Estimated by a model fitted to DFT

## 4H-SiC, vacancy–gold defect pair (V_Si–Au_C)
surrogate HSE06 results
binding energy (neutral defects, energy cost of separating the pair): 4.58 eV

## alpha-Al₂O₃ in R3̄c, yttrium–niobium defect pair (Y_Al–Nb_Al)
ML-estimated HSE06 results
binding energy (Nb_Al× + Y_Al× ⇌ (Nb_Al-Y_Al)×, energy cost of separating the pair): 0.31 eV

## baddeleyite-type HfO₂, sulfur–potassium defect pair (S_O–K_Hf)
estimated HSE06 results
binding energy (K_Hf′′′ + S_O•• ⇌ (K_Hf-S_O)′, energy cost of separating the pair): 2.75 eV

## monoclinic Ga₂O₃, manganese–germanium defect pair (Mnᵢ–Ge_Ga)
ML-estimated HSE06 results
binding energy (neutral defects, energy cost of separating the pair): 0 eV

## anatase (TiO₂), molybdenum–fluorine defect pair (Mo_Ti–F_O)
ML-HSE06 results
binding energy (E_F = E_v + E_g/2, energy cost of separating the pair): -0.33 eV

## alpha-quartz SiO2 in P3221, Cu on Si's site next to interstitial Cu
ML-estimated HSE06 results
binding energy (Cu_Si′′ + Cuᵢ• ⇌ (Cu_Si-Cuᵢ)′, energy cost of separating the pair): 3.52 eV

## wurtzite AlN, titanium–phosphorus defect pair (Ti_Al–P_Al)
ML-estimated HSE06 results
binding energy (P_Al× + Ti_Al× ⇌ (P_Al-Ti_Al)×, energy cost of separating the pair): 0.8 eV

## monoclinic ZrO2 in P21/c, W on Zr's site next to interstitial N
ML-estimated HSE06 results
binding energy (W_Zr× + Nᵢ′′ ⇌ (W_Zr-Nᵢ)′′, energy cost of separating the pair): 0.35 eV

## ordered Hf₀.₅Zr₀.₅O₂ in Pc, fluorine–boron defect pair (Fᵢ–B_Hf), atomically ordered alloy
estimated HSE06 results
binding energy (B_Hf′ + Fᵢ′ ⇌ (B_Hf-Fᵢ)′′, energy cost of separating the pair): 0.52 eV

## alpha-GaN, fluorine–tin defect pair (Fᵢ–Sn_Ga)
estimated HSE06 results
binding energy (Sn_Ga• + Fᵢ• ⇌ (Sn_Ga-Fᵢ)••, energy cost of separating the pair): -0.59 eV

## zinc-blende GaAs in F4̄3m, pair made of the vanadium interstitial and a substitutional carbon impurity at the arsenic site
ML-estimated HSE06 results
binding energy (neutral defects, energy cost of separating the pair): 1.7 eV

## sphalerite-type CdTe, silicon–sodium defect pair (Si_Cd–Na_Cd)
surrogate HSE06 results
binding energy (Na_Cd′ + Si_Cd•• ⇌ (Na_Cd-Si_Cd)•, energy cost of separating the pair): 0.69 eV

## rhombohedral perovskite LaAlO₃, nitrogen–germanium defect pair (N_O–Ge_La)
ML-estimated HSE06 results
binding energy (p-type limit, E_F = E_v, energy cost of separating the pair): 0.86 eV

## diamond cubic Si, platinum–germanium defect pair (Pt_Si–Ge_Si)
ML-estimated HSE06 results
binding energy (E_F = E_v + E_g/2, energy cost of separating the pair): 0.1 eV

## β-Si₃N₄ in P6₃/m, magnesium–bromine defect pair (Mg_Si–Br_N)
surrogate HSE06 results
binding energy (Br_N× + Mg_Si′′ ⇌ (Br_N-Mg_Si)′′, energy cost of separating the pair): 0.77 eV

## h-BN in P63/mmc, Ta on B's site next to Ta on B's site
ML-HSE06 results
binding energy (Ta_B× + Ta_B• ⇌ (Ta_B-Ta_B)•, energy cost of separating the pair): 1.6 eV